A fitted model's guesses for real and hypothetical materials (not first-principles results):

an ML model of a dielectric-dependent hybrid + SOC gives the NaTa₀.₇₅Sb₀.₂₅O₃/Ba₀.₅Sr₀.₅TiO₃ heterojunction, coherently strained to (001)-oriented SrTiO₃ (remark: this method failed a lab check) a hole barrier from the first layer into the second of -0.84 eV. ML-r2SCAN+rVV10 predicts that ReSeS in bilayer form (remark: this method failed a lab check) has a work of separation of 0.333 J/m². ML-r2SCAN with HSE06 band edges predicts that the point defect Mg_Tb in Ti₂Tb₂O₅S₂ (space group I4/mmm, No. 139) (in the growth that favours it most) (remark: further charges may be stable) has a formation energy with Fermi level in mid gap of 1.21 eV. ML-r2SCAN+rVV10 gives RhNiSb (space group I-4m2, No. 119) a bulk modulus of 182 GPa. ML-r2SCAN predicts that Ir₅RhFe₆ (space group Cmmm, No. 65) has a bulk modulus of 241 GPa. ML-r2SCAN+rVV10 gives a-Nb₄₆In₁₄Te₁₃Se₂₇ (remark: a learned potential made the glass) a density of 6.71 g/cm³. ML-r2SCAN+rVV10 predicts that H₂₈C₂₇S₅N₁₂O₅ (space group P2₁, No. 4) has a hole mass of 12.0 m_e. ML-r2SCAN+rVV10 gives Mg₁₁CS₃N₂O₇ (space group Fmm2, No. 42) a hole mass of 2.13 m_e. ML-DD-r2SCANH with spin-orbit coupling gives BiYCaSrO₆ (space group P1, No. 1) an estimated band gap of 4.80 eV. ML-r2SCAN+rVV10 predicts that 1L Sb₂Te₃/Y(10-10) has a unrelaxed work of separation of 4.77 J/m². ML-PBEsol gives the (100) face of TaRhSrKO₆ (space group Fddd, No. 70) a surface energy of 1.09 J/m2. ML-HSE06 predicts that Mn₅GeP₂ (space group Immm, No. 71) has an estimated band gap of 0.00 eV. ML-r2SCAN+rVV10 with HSE06 band edges gives Immm Rb2PtS2(011) on I-42d CuInSe2(110), fit 2 a valence offset (film less substrate) of 0.27 eV. ML-r2SCAN gives Rb₂GeF₆ (space group Fm-3m, No. 225) (remark: without LO-TO splitting) a highest zone-center phonon frequency of 610 cm-1. ML-r2SCAN gives AgRb₂SbO₄ (space group P4/mmm, No. 123) an electronic permittivity by r2SCAN of 4.02. ML-r2SCAN+rVV10 with HSE06 band edges predicts that the point defect O_Cl in PdK₂Cl₆ (space group Fm-3m, No. 225) (remark: further charges may be stable) has a transition level above valence band (+1/0) of 0.60 eV. an ML model of a dielectric-dependent hybrid + SOC gives the NaSbO₃/KTa₀.₂₅Nb₀.₇₅O₃ heterojunction, coherently strained to (001)-oriented SrTiO₃ (remark: this method failed a lab check) a hole barrier from the first layer into the second of -0.70 eV. ML-r2SCAN gives Y6InGa2 (space group Immm) a shear modulus of 34.8 GPa. ML-r2SCAN+U gives the neutral point defect V_O in BeMnCO₃F₂ (space group P6₃/m, No. 176) (O-rich) a formation energy of 4.80 eV. ML-HSE06 + SOC gives the In₀.₁₈₇₅Al₀.₈₁₂₅Sb/AlSb heterojunction, coherently strained to (001)-oriented In₀.₁₂₅Al₀.₈₇₅Sb (remark: this method failed a lab check) a hole barrier from the first layer into the second of 0.07 eV. ML-r2SCAN+rVV10 with HSE06 band edges gives 1L BiOCl/Pt(100) (remark: this method failed a lab check) an electron barrier of 0.16 eV. ML-r2SCAN gives Co₃Cr₂₄Zn₅Hf (space group P6/mmm, No. 191) (remark: without LO-TO splitting) a highest zone-center phonon frequency of 339 cm-1. ML-HSE06 gives the point defect V_Tc in Tc₆Zr₃Rb₄Te₃S₁₆ (space group R-3m, No. 166) (remark: further charges may be stable) a transition level above valence band (0/-1) of 0.73 eV. an ML model of the study of adsorption in HSE06 (starting from r2SCAN's structures) gives the (010) face of GaCo₂SrN (space group Cmcm, No. 63) an adsorption energy of CO by HSE06 of -1.73 eV.